Calculated results with some random noise added

approximate HSE06 predicts that Y on Hf's site next to interstitial Cu in monoclinic HfO2 (P21/c) has a (+2/+1) defect level above the top of the valence band of 0.9 eV.